Learned estimates of DFT results for known or invented materials:

Co(0001) deposited on LiTaO3(10−10); ML-r2SCAN+rVV10 with HSE06 band edges; n-type SBH 1.44 eV
SrGeO3/KTa0.5Nb0.5O3 on KTa0.75Nb0.25O3(001); an ML model of a dielectric-dependent hybrid+SOC (remark: this method failed a lab check); valence band offset (SrGeO3 relative to KTa0.5Nb0.5O3) 0.33 eV
amorphous CoLa (atomic ratio Co:La = 94:6); ML-r²SCAN (remark: a learned potential made the glass); density 8.53 g/cm³
monoclinic Bi2O3(010) on hexagonal La(0001); ML-r2SCAN+rVV10 (remark: this method failed a lab check); work per unit area to separate the interface into two free surfaces 3.24 J/m^2
monoclinic C12H8AlN10(211) slab (space group C2/m), from the bulk band edges; ML-HSE06; valence band maximum below the vacuum level 6.41 eV
CuZn(110) deposited on YF3(010); ML-r2SCAN+rVV10 with HSE06 band edges; n-type SBH 3.90 eV
cubic B3Co16SiTm4(100) slab (space group P4_332); ML-RPBE; OH adsorption energy (RPBE) -1.53 eV
B4C (space group Cm), interstitial Ag; an ML model of the study of a defect (r2SCAN, against HSE06's band edges) (remark: further charges may be stable); formation energy of the defect with the Fermi level at mid-gap, under growth conditions that favour it 7.86 eV
TiNi8Si3 (space group Immm); ML-r²SCAN; shear modulus μ 81 GPa
amorphous WHfTe (atomic ratio W:Hf:Te = 42:4:54); ML-r2SCAN+rVV10 (remark: a learned potential made the glass); E_form 0.03 eV atom⁻¹
VTe2/ML arsenene junction; ML-r2SCAN+rVV10 with HSE06 band edges (remark: this method failed a lab check); n-type SBH 1.19 eV
MgGe3PdRu3Au6 (space group P-6m2); ML-r²SCAN; heat of formation -0.11 eV atom⁻¹
two-layer (BrO)2SO4; ML-r2SCAN+rVV10 (remark: this method failed a lab check); energy per unit area required to separate the layers 0.209 J/m^2
NbCr (space group Pm-3m), (110) surface; ML-r²SCAN; surface energy γ 2.38 J/m^2
WMn2Si4 (space group Immm), (001) surface; ML-r²SCAN; workfunction 4.22 eV
cubic Al4Pt3RuTm16 (space group P-43m); ML-GGA-PBEsol; electron-phonon resistivity at 300 K 197 micro-ohm cm
film of NiAl on CdS(0001); ML-r2SCAN with HSE06 band edges (remark: this method failed a lab check); n-type SBH 0.09 eV
monoclinic Al3GaMg (space group P2_1/m); ML-r²SCAN; αV/3 at 300 K 19.2 ppm/°C
Im-3m Nb(110) on Pnma Sb2Se3(100); ML-r2SCAN+rVV10 with HSE06 band edges (remark: this method failed a lab check); n-type SBH 0.63 eV
Hf4ZrSbPt2Au (space group Cmmm), (130) surface; ML-GGA-PBEsol; workfunction 4.02 eV
triclinic C6H20CuMnO16 (space group P-1); ML-r2SCAN+U; estimated VBM–CBM gap 1.76 eV
amorphous Zn21As5Se74; ML-r2SCAN+rVV10 (remark: a learned potential made the glass); E_form -0.20 eV atom⁻¹
amorphous Ti–Zr–Nb–O (17.1 at.% Ti, 13.5 at.% Zr, 2.3 at.% Nb and 67.1 at.% O); ML-r2SCAN+rVV10 (remark: a learned potential made the glass); modulus of elasticity 128 GPa
monoclinic MgO4W (space group C2); ML-r²SCAN; total (electronic + ionic) dielectric constant 14.2